{"compound": "ZrPt4Zn3 (100) surface", "space_group": "Pmma", "method": "ML-DFT-r2SCAN", "specific surface energy [J m⁻²]": 1.5}
{"compound": "monolayer HfSe2 on Cd(10-10)", "method": "ML-r2SCAN+rVV10 with HSE06 band edges", "remark": "this method failed a lab check", "Schottky barrier to the conduction band [eV]": 0.2}